Estimates, from a fitted model

# ML-estimated nanoindentation hardness [GPa]; ML-estimated coefficient of thermal conductivity [W/(m K)]; ML-estimated Debye temperature [K]; ML-estimated atomic volume [Å³]; ML-estimated melting point [K]
Al3Ni2Y 9.2 28.5 490 15.98 1658
Ni5As3 3.06 13.3 322 12.95 1292